These calculated values have been blurred a little, so none is exact.

When the Cu Σ27(115) GB with S segregated to the large-volume substitutional site is treated with approximate r2SCAN (VASP, on a learned potential's structure, cutoff ev: 450, mesh ang: 32), the E_seg per defect is about -0.53 eV.
The approximate r2SCAN meta-GGA value of the E_seg per defect for a Σ27(115) grain boundary in Rh with O at interstitial site 1 and substitutional Cl at the loose site is -1.96 eV.
Our approximate r2SCAN meta-GGA estimate of the E_seg per defect for a Σ19(331) grain boundary in Cu with B in hole 1 and H in hole 2 is about -0.4 eV.
With exchange and correlation described by approximate r2SCAN (Ansatz, on a learned potential's structure, mesh ang: 32), the E_seg per defect for the Ru (10-15) GB with C_i (site 1) + C_i (site 3) + O_Ru (tight site) is -1.63 eV.
For the E_seg per defect for a Σ17(334) grain boundary in Mo with S substituted at the loose site and C at the tight site, the approximate r2SCAN meta-GGA value is about -1.5 eV.
System: a Σ9(114) grain boundary in Co, second form, with C in hole 1 and C in hole 3; functional: approximate LDA (VASP, mesh ang: 32); E_seg per defect: about -0.05 eV.
For the E_seg per defect of the Mo Σ19(116) GB with S substituting for Mo at the open site, approximate r2SCAN meta-GGA yields about -2.2 eV.
For a Σ3(111) boundary in rhodium containing an interstitial hydrogen impurity at site 1, the approximate LDA (Quantum ESPRESSO, on a learned potential's structure, grain ang: 16, mesh ang: 48) E_seg per defect is about 0.0 eV.
Note on a Σ3(111) grain boundary in Rh with Cl in hole 1: E_seg per defect with approximate r2SCAN meta-GGA is -1.8 eV.
Question: For a Σ3(111) GB in Ir with P segregated to the large-volume substitutional site in a 3-fold supercell, what is the E_seg per defect in approximate r2SCAN (Ansatz, relaxing)? Answer: about -0.52 eV.
With approximate r2SCAN meta-GGA, the E_seg per defect for a (10-14) ruthenium grain boundary (form 2) containing an interstitial oxygen impurity at position 2 is about -2.66 eV.
Turning to a vacancy-containing (10-12) GB in Ru (tight site vacant), the approximate r2SCAN meta-GGA E_seg per defect amounts to about -2.26 eV.
Q: What is the approximate r2SCAN meta-GGA E_seg per defect for a (20-21) Ru GB with O solute occupying the substitutional site with less free volume? A: about -0.99 eV.
With approximate r2SCAN (Ansatz, relaxing), the E_seg per defect for a Σ3(111) grain boundary in Cu with O at interstitial site 3 and vacancies at both the loose and the tight site, in a 3-fold supercell is about -0.7 eV.
The approximate r2SCAN (Ansatz, on a learned potential's structure, mesh ang: 24, spin orbit: True) prediction for the E_seg per defect of a Σ3(112) grain boundary in W with F at interstitial site 1, Si at interstitial site 3 and substitutional S at the compressed site, in a 3-fold supercell is about -0.05 eV.
What does approximate r2SCAN (Ansatz, on a learned potential's structure, mesh ang: 32) give for the E_seg per defect of the Rh Σ27(115) GB with B segregated to interstitial position 1? -1.03 eV.
For a 2-fold supercell of the Σ5(210) iridium grain boundary with phosphorus and boron co-segregated to interstitial sites 1 and 2 respectively, the E_seg per defect expected from approximate r2SCAN (VASP, on a learned potential's structure, cutoff ev: 450, mesh ang: 32) is -1.53 eV.
For reference, the approximate LDA (VASP, on a learned potential's structure, mesh ang: 32) E_seg per defect for a Σ7(123) grain boundary in Ir with Si at interstitial site 2 and C at interstitial site 3 is about -0.83 eV.
